At the ML-r²SCAN level, CeFeN2 (R-3m) shows an energy of formation of -0.93 eV/atom.
At the ML-r²SCAN with HSE06 band edges level, a Si antisite on the Na site in tetragonal Na₃SiB₃O₈ (P-4, #81) (remark: further charges may be stable) shows a transition level above valence band (0/-1) of 5.72 eV.
At the ML-HSE06+SOC level, the InₓGa₁₋ₓAs (x = 0.125)/AlₓGa₁₋ₓAs (x = 0.125) heterojunction, (110) orientation, at the in-plane lattice constant of Ge (remark: this method failed a lab check) shows a hole barrier from the first layer into the second of 0.15 eV.
At the ML model of a dielectric-dependent hybrid+SOC level, the CaSnO₃/BaₓPb₁₋ₓSnO₃ (x = 0.5) heterojunction, (001) orientation, at the in-plane lattice constant of YSc₀.₂₅In₀.₇₅O₃ (remark: this method failed a lab check) shows a hole barrier from the first layer into the second of -0.83 eV.
At the ML-r²SCAN+rVV10 level, trigonal La₆Ce₂Y₃ThGe₁₂ (P3m1, #156) shows an energy of formation of -0.92 eV/atom.
At the ML-r²SCAN+rVV10 level, melt-quenched amorphous GaGeTeSe (atomic ratio Ga:Ge:Te:Se = 34:26:7:33) (remark: a learned potential made the glass) shows a Young's modulus of 52.1 GPa.
According to ML-r²SCAN, the (331) face of cubic Cs₂RbYF₆ (Fm-3m, #225) (from the bulk band edges) has an ionization energy of 7.40 eV.
At the ML-r²SCAN+rVV10 level, a bilayer of VSe₃ (remark: this method failed a lab check) shows a work of separation of 0.369 J/m².
According to ML-r²SCAN+rVV10, TmNiSb(110) deposited on CuGaSe₂(110) (remark: this method failed a lab check) has a work of separation of 1.33 J/m².
At the ML-r²SCAN+rVV10 with HSE06 band edges level, Sb₂Te(0001)/SrMoO₄(101), lattice match 3 (remark: this method failed a lab check) shows an electron barrier of 2.50 eV.
At the ML-HSE06 level, monoclinic BaMo₂O₆(SeO₃) (P2₁, #4) shows a predicted band gap of 4.12 eV.
At the ML-r²SCAN+rVV10 level, Li₃TaO₄(001) deposited on ZnIn₂Te₄(100) (remark: this method failed a lab check) shows a work of separation of 0.20 J/m².
According to an ML model of a dielectric-dependent hybrid+SOC, the CaHfO₃/NaTaO₃ heterojunction, (001) orientation, at the in-plane lattice constant of SrTiO₃ (remark: this method failed a lab check) has a hole barrier from the first layer into the second of 0.00 eV.
According to ML-r²SCAN+rVV10, amorphous Al71Ca16Si13 oxide (remark: a learned potential made the glass) has a formation energy of -3.23 eV/atom.
At the ML-r²SCAN with HSE06's shift level, melt-quenched amorphous La–Zr–Ti–O (20.6 at.% La, 8.8 at.% Zr, 7.4 at.% Ti and 63.2 at.% O) (remark: a learned potential made the glass; this method failed a lab check) shows a predicted Tauc gap of 4.71 eV.
At the ML-r²SCAN+rVV10 level, the (113) face of tetragonal ordered IrIn₀.₅Ga₀.₅ (P4/mmm, #123) shows a work function of 4.78 eV.
According to ML-r²SCAN, rhombohedral Fr₃Be₂F₈ (R-3m, #166) has an energy of formation of -3.02 eV/atom.
At the ML-r²SCAN with HSE06 band edges level, a Nb atom occupying a Zr lattice site in orthorhombic ZrO₂ (Pbca, #61) (at the allowed chemical potentials that minimize its formation energy) (remark: further charges may be stable) shows a formation energy with Fermi level in mid gap of -0.15 eV.
At the ML-r²SCAN level, the (010) face of monoclinic Mg(FO₃)₂·H₂O (P2₁/c, #14) shows a surface energy of 0.20 J/m2.
According to ML-r²SCAN, the (10-11) face of hexagonal Sc₂Ni₃Si (P6₃/mmc, #194) has a work function of 3.28 eV.
According to ML-r²SCAN with HSE06 band edges, a B atom occupying a Be lattice site in tetragonal BeCdSi₂P₄ (I-4, #82) (at the allowed chemical potentials that minimize its formation energy) (remark: further charges may be stable) has a formation energy with Fermi level in mid gap of 0.87 eV.
At the ML-r²SCAN level, cubic EuRuCdH₆ (F-43m, #216) shows a mean electron mass of 0.63 m_e.
At the ML-RPBE level, the (041) face of orthorhombic Ca₅Ga₂Sb₆ (Pbam, #55) shows an adsorption energy of O by RPBE of -0.48 eV.
At the ML-r²SCANh level, trigonal Na₂Mo₄O₉ (P-3c1, #165) (remark: without LO-TO splitting) shows a top optical phonon of 751 cm-1.